{"compound": "BiOCl (001)/Cd (0001) interface", "method": "ML-r2SCAN+rVV10", "remark": "this method failed a lab check", "separation work [J/m²]": 0.32}
{"compound": "PbHf0.5Ti0.5O3–LaSc0.5Y0.5O3 heterointerface, coherently strained to (001)-oriented PbZrO3", "method": "an ML model of a dielectric-dependent hybrid with spin–orbit coupling", "remark": "this method failed a lab check", "conduction band offset E_c(LaSc0.5Y0.5O3) − E_c(PbHf0.5Ti0.5O3) [eV]": 2.43}
{"compound": "amorphous SiO2-ZrO2-WO3 (30 mol% ZrO2 and 26 mol% WO3, balance SiO2)", "method": "ML-r2SCAN+rVV10", "remark": "a learned potential made the glass", "elastic modulus (E) [GPa]": 57}
{"compound": "HfSi2 contact to ZnO (0001)", "method": "ML-r2SCAN with HSE06 band edges", "remark": "this method failed a lab check", "n-type barrier height [eV]": -0.87}
{"compound": "Zr12Sc6B3N5", "space_group": "R3m", "method": "ML-DFT (r2SCAN)", "shear modulus μ [GPa]": 68}
{"compound": "AlSbO4", "space_group": "Pmn21", "method": "ML-DFT (r2SCAN)", "remark": "without LO-TO splitting", "highest phonon wavenumber at q = 0 (without LO–TO splitting) [cm^-1]": 826}
{"compound": "CuBTeS", "space_group": "#9", "system": "V_B migration, ion charge: 2, path: the easiest", "method": "ML-HSE06 on a learned potential's paths", "migration energy barrier [eV]": 1.37}
{"compound": "Sr2OF2", "space_group": "#132", "method": "ML-r2SCAN+U", "effective hole mass [m0]": 3.7}
{"compound": "β-In0.5Ga1.5O3–β-Al0.75In0.5Ga0.75O3 heterointerface, coherently strained to (010)-oriented β-Al0.5Ga1.5O3", "method": "an ML model of a dielectric-dependent hybrid with spin–orbit coupling", "remark": "this method failed a lab check", "valence band offset E_v(β-In0.5Ga1.5O3) − E_v(β-Al0.75In0.5Ga0.75O3) [eV]": 0.00}
{"compound": "amorphous Zn81Al19 oxide", "method": "ML-r2SCAN+rVV10", "remark": "a learned potential made the glass", "dens. [g/cm³]": 4.96}
{"compound": "phosphorus", "space_group": "#64", "system": "S at infinite dilution", "method": "ML-r2SCAN+rVV10", "enthalpy of dissolution of the solute from its elemental form [eV]": 0.26}
{"compound": "Ba3YCO3F7", "space_group": "#63", "system": "V_Ba^× center, Ba-rich", "method": "ML-DFT (r2SCAN)", "formation energy E_f [eV]": 11.38}